These calculated values have been blurred a little, so none is exact

wurtzite ZnO, nearest-neighbour configuration of N on the O sublattice and a single Li atom replacing Zn / approximate HSE06 (remark: the host may rearrange around Li_Zn–N_O(+4); the host may rearrange around Li_Zn–N_O(+2)) / ε(+4/+2) − E_V: 0.59 eV
Hf0.5Zr0.5O2 in hafnia's polar orthorhombic form, with Hf and Zr in alternate (001) planes, nearest-neighbor pair of substitutional La on the Hf sublattice and a F_O substitution / approximate HSE06 (remark: the host may rearrange around F_O–La_Hf(+2)) / transition level above valence band (+2/+1): 0.51 eV
rhombohedral perovskite LaAlO3, La vacancy / approximate HSE06 / location of ε(-2/-3) above the valence band edge: 1.2 eV
fluorite CaF2, vacancy of Ca next to a vacancy of F / approximate HSE06 / transition level above valence band (-1/-2): 8.84 eV